BaMg3(CO3)4 (space group R32), Ba and Mg on each other's sites, charge: 0 / ML-r²SCAN / energy to exchange two nearby atoms: 3.13 eV
BaY3Te4 (space group R-3m), (10-14) surface / ML-r2SCAN+rVV10 / work function: 2.76 eV